Estimated by a model fitted to DFT

estimated HSE06 run on diamond cubic Si, Co_i defect directly beside the Mn interstitial (remark: shallow levels aren't counted) finished: ε(+2/+1) − E_V = 0.56 eV
surrogate HSE06 run on hexagonal BN, C-on-N substitution paired with the Nb_B substitutional defect at nearest-neighbour distance (remark: shallow levels aren't counted) finished: ε(+1/0) referenced to the valence band edge = 3.13 eV
ML-predicted HSE06 run on cubic Sc2O3 (space group Ia-3), 1NN complex of a single Sc vacancy with C occupying one O site (remark: shallow levels aren't counted) finished: E(-3/-5) − E_VBM = 4.62 eV
estimated HSE06 run on rutile SnO2, lanthanum on the tin site next to substitutional zinc on the tin sublattice (remark: shallow levels aren't counted) finished: (0/-1) level measured from the valence band maximum = 1.1 eV